Neural-network predictions for materials that may not exist (not simulated directly).

ML-DFT (r2SCAN) predicts that PtBi8O8 (space group Fm-3m) has a valence-band hole effective mass of 1.53 m0.